- K3TlB8H4O16 (space group P4_2/mnm), (211) facet, from the bulk band edges: ML-r2SCAN+rVV10 ionization energy 6.28 eV
- Sr4Fe2O7 (space group Cmce), (201) facet, from the bulk band edges: ML-r2SCAN+U ionization energy 3.99 eV
- Cd2OSe (space group I-42d), (110) facet, from the bulk band edges: ML-DFT-r2SCAN ionization energy 5.84 eV
- Sr2FeGe2O7 (space group P-42_1m), (301) facet, from the bulk band edges: ML-DFT-HSE06 ionization energy 4.90 eV